Learned estimates of DFT results for known or invented materials (not calculations):

* monoclinic Li3BN2, carbon replacing nitrogen: ML-DFT-HSE06 (remark: further charges may be stable) (1+/0) charge transition level above the VBM 0.63 eV